Approximate values from a learned model for possibly hypothetical materials (not calculations):

RuBi2Sb2I2 (Cm) / ML-DFT-r2SCAN / widest phonon gap: 18 cm-1
SrCa3Mg8As8 (#164) / ML-DFT-r2SCAN / widest phonon gap: 6 cm-1
Zn2Fe3AlO8 (#166) / ML-r2SCAN+U / widest phonon gap: 0 cm-1
ScIn3B28O48 (#62) / ML-DFT-r2SCAN / widest phonon gap: 113 cm-1
Na2CrTi2S6 (#12) / ML-DFT-r2SCAN / widest phonon gap: 1 cm-1
Ca2SrTeO6 (P-1) / ML-DFT-r2SCAN / widest phonon gap: 44 cm-1
CrIrIn (#190) / ML-DFT-r2SCAN / widest phonon gap: 9 cm-1
In4SnS3 (#71) / ML-DFT-r2SCAN / widest phonon gap: 2 cm-1
Am4MgMn2ZnO12 (#146) / ML-r2SCAN+U / widest phonon gap: 22 cm-1
Zr2Ag2IrS2F11 (#12) / ML-DFT-r2SCAN / widest phonon gap: 37 cm-1
SbO (#225) / ML-DFT-r2SCAN / widest phonon gap: 39 cm-1
ScAlAs2 (#160) / ML-r2SCAN+rVV10 / widest phonon gap: 27 cm-1
Mg3TeSe2S (#63) / ML-r2SCAN+rVV10 / widest phonon gap: 9 cm-1
ZnV2Te2O10 (#2) / ML-r2SCAN+U / widest phonon gap: 10 cm-1
NaYSeS (Cc) / ML-DFT-r2SCAN / widest phonon gap: 0 cm-1
MgNb2Se4 (#58) / ML-DFT-r2SCAN / widest phonon gap: 5 cm-1
Si2GeTe5 (#81) / ML-r2SCAN+rVV10 / widest phonon gap: 118 cm-1
Ba2YMnO5 (#36) / ML-r2SCAN+rVV10 / widest phonon gap: 14 cm-1
Au6Fe2SnS8 (#3) / ML-DFT-r2SCAN / widest phonon gap: 53 cm-1
Pb2HfZrN4 (#10) / ML-DFT-r2SCAN / widest phonon gap: 8 cm-1
GaCoO(PO4) (#14) / ML-r2SCAN+U / widest phonon gap: 238 cm-1
Ho(OH)2Br (#11) / ML-r2SCAN+rVV10 / widest phonon gap: 2713 cm-1
MgIn2Se2S2 (#166) / ML-r2SCAN+rVV10 / widest phonon gap: 38 cm-1
Bi4B4O11Br2 (#15) / ML-DFT-r2SCAN / widest phonon gap: 131 cm-1